According to an ML model of the study of adsorption in HSE06 (starting from r2SCAN's structures), the (20-1) surface of Rb4TiO4 (C2/m) has a ΔE_ads(CO) at the HSE06 level of -0.7 eV. According to ML-r2SCAN+U, Cr2Sn2As2Pt2O15 (P-1) has an electron band mass of 1.4 m_e. According to ML-r²SCAN, a crystalline W3ZrC4 gate electrode on amorphous Al2O3 (remark: a learned potential made the glass) has an ideal work of separation with unrelaxed surfaces of 1.3 J/m². At the ML-HSE level, Na4P2O7 (C2/m, No. 12) shows a predicted Eg of 6.4 eV. According to ML-r2SCAN+rVV10, BaAgAu2Si (P4/mmm, No. 123) has a rigidity modulus of 23 GPa. At the ML-r2SCAN+rVV10 level, K2Li3Ag5Cl10 (P3m1, No. 156) shows an electron band mass of 0.5 m_e. According to ML-r²SCAN, Ir2Ga2Al (Immm, No. 71) has an intrinsic resistivity at 300 K of 14 μΩ cm. According to ML-r2SCAN+rVV10, glassy N29Y71 (mass density 2.476 g cm⁻³) (remark: a learned potential made the glass) has an elastic modulus (E) of 77 GPa. At the ML-HSE level, Mo5Ga4 (I4/m, No. 87) shows a predicted Eg of 0.0 eV. At the ML-r²SCAN level, a Ca3Ru gate electrode on amorphous ZrO2 (remark: a learned potential made the glass) shows an ideal work of separation with unrelaxed surfaces of 3.1 J/m². At the ML-HSEsol level, Cd2Be2TeSe3 (C2, No. 5) shows an εs of 9. According to ML-HSE06 + SOC, AlAs/Hg0.3125Zn0.6875S0.5Se0.5 on In0.1875Ga0.8125As(001) (remark: this method failed a lab check) has a VBM of the first layer relative to the second layer of 0.4 eV.